monoclinic Nb4MnSi2 (niobium manganese silicide) (#11) was studied in ML-r2SCAN meta-GGA, where its unsigned degree of spin polarisation at E_F equals 0 %.
tetragonal Co10Zn3Nb6Mg10La8 (#127) was studied in ML-r2SCAN meta-GGA, where its unsigned degree of spin polarisation at E_F equals 1 %.
hexagonal intermetallic InCo3 (#194) was studied in ML-r2SCAN meta-GGA, where its unsigned degree of spin polarisation at E_F equals 61 %.
hexagonal Dy6NiTe2 (dysprosium nickel telluride) (#189) was studied in ML-r2SCAN meta-GGA (remark: 4f moments left out), where its unsigned degree of spin polarisation at E_F equals 9 %.
Within ML-r2SCAN meta-GGA, orthorhombic Fe3CrN3 (iron chromium nitride) (#63) is found to have an unsigned degree of spin polarisation at E_F of 1 %.
Within ML-r²SCAN+rVV10, monoclinic Co3MnS5 (cobalt manganese sulfide) (#14) is found to have an unsigned degree of spin polarisation at E_F of 35 %.
triclinic La10Cu3Sn2As6Pd7 (#1) was studied in ML-r2SCAN meta-GGA, where its unsigned degree of spin polarisation at E_F equals 7 %.
Within ML-r2SCAN meta-GGA, rhombohedral intermetallic Y15Mg13Zn3Ni3 (#166) is found to have an unsigned degree of spin polarisation at E_F of 4 %.
Within ML-r2SCAN meta-GGA, Hf12Co3NiP6Pd2 (P1) is found to have an unsigned degree of spin polarisation at E_F of 1 %.
Within ML-r²SCAN+rVV10, trigonal Ni3Y18Nd3SbTe8 (#164) (remark: 4f moments left out) is found to have an unsigned degree of spin polarisation at E_F of 4 %.
Within ML-r2SCAN meta-GGA, tetragonal ordered Sr0.5Ca0.5Ni2As2 (#127) is found to have an unsigned degree of spin polarisation at E_F of 3 %.
orthorhombic MnVNbS4 (manganese vanadium niobium sulfide) (#74) was studied in ML-r²SCAN+rVV10, where its unsigned degree of spin polarisation at E_F equals 2 %.